Surrogate-model predictions

zinc-blende ZnTe, -2 state of vacancy-mediated Ti_Zn (V_Zn partner) by ML-r2SCAN => migration energy 1.47 eV
AlAs, interstitial Co atoms carrying total charge +1, zinc-blende by estimated r2SCAN => hopping barrier for long-range diffusion 0.61 eV